Cs2ZnHg3 [Pmm2]; ML-r²SCAN; daylight transmission at 10 nm thickness 58.8 %